The ML-estimated unit-cell parameter a shown by Cs2CdF4 (I4/mmm) is 4.170 Å.

The ML-estimated unit-cell parameter a shown by Nd2Fe2Sn (P4/mbm) is 11.32 Å.

The ML-estimated unit-cell parameter a shown by Ba₂MnFe₂Sb₂O₂ (I4/mmm) is 4.771 Å.

The ML-estimated unit-cell parameter a shown by Hf₆CrO₂ (P6̄2m) is 7.90 Å.

The ML-estimated unit-cell parameter a shown by InRuAs (P6̄2m) is 7.07 Å.

The ML-estimated unit-cell parameter a shown by Mg₀.₈₄Cd₀.₁₆CO₃ (R3̄c) is 5.682 Å.